Surrogate-model predictions.

According to ML-DFT-r2SCAN, the a-SiO2/tantalum oxide/a-HfO2 heterostructure with an interlayer cation sheet density of 3.6×10¹⁴ cm⁻² (remark: a learned potential made the glass; this method failed a lab check; the HfO2 is largely crystalline) has a gate threshold voltage shift of -0.220 V.
According to ML-r2SCAN+rVV10, a-La0.85Ba0.15Ox (remark: a learned potential made the glass) has a mass density of 6.00 g/cm3.
At the ML-r2SCAN+U level, Cu3NiO6 in P21/c shows a predicted E_gap of 0.11 eV.
According to ML-r2SCAN+rVV10, C2/c Al2Ge2O7 (100) grown on P63/mmc Cd (0001) (remark: this method failed a lab check) has a work of separation (WoS) of 0.79 J/m2.